{"compound": "Pt2Ni2Rb2O7", "space_group": "#12", "method": "ML-r2SCAN+U", "ΔHf [eV/atom]": -1.13}
{"compound": "Sr2AsWO6", "space_group": "#1", "method": "ML-r2SCAN", "ΔHf [eV/atom]": -2.42}
{"compound": "Ga3YCa2GeSi2O14", "space_group": "#5", "method": "ML-HSE06", "ΔHf [eV/atom]": -2.66}
{"compound": "PtPd15Fe4", "space_group": "#123", "method": "ML-r2SCAN", "ΔHf [eV/atom]": -0.13}
{"compound": "BaLi2GeS4", "space_group": "#121", "method": "ML-r2SCAN+rVV10", "ΔHf [eV/atom]": -1.48}
{"compound": "Fr12PtRh3O16", "space_group": "P-1", "method": "ML-r2SCAN0", "ΔHf [eV/atom]": -1.19}
{"compound": "BiSeBr", "space_group": "#62", "method": "ML-r2SCAN+rVV10", "ΔHf [eV/atom]": -0.64}
{"compound": "Sr5O7", "space_group": "P-62m", "method": "ML-vdW-DF-cx", "ΔHf [eV/atom]": -2.35}
{"compound": "Ni12AlH3", "space_group": "P4/mmm", "method": "ML-r2SCAN", "ΔHf [eV/atom]": -0.09}
{"compound": "AlPtMn2", "space_group": "#216", "method": "ML-r2SCAN", "ΔHf [eV/atom]": -0.60}
{"compound": "PdRhTe3", "space_group": "P63mc", "method": "ML-r2SCAN+rVV10", "ΔHf [eV/atom]": -0.35}
{"compound": "YMg3AsP2", "space_group": "Pnma", "method": "ML-r2SCAN+rVV10", "ΔHf [eV/atom]": -1.06}